Calculated results with some random noise added

We ran approximate HSE06 on a complex of C on the Si site and a C interstitial in 4H-SiC and found that its ε(+2/+1) above the valence band maximum is 1.08 eV.
We ran approximate HSE06 on Ga on Al's site next to interstitial H in α-Al2O3 (remark: some electrons of Ga_Al–H_i(-2) may be the host's own) and found that its ε(-1/-2) referenced to the valence band edge is 7.73 eV.